Output of a DFT surrogate for possibly hypothetical materials.

## amorphous K32Ga31Te10S27
ML-r2SCAN+rVV10 results
remark: a learned potential made the glass
Young's modulus: 29.2 GPa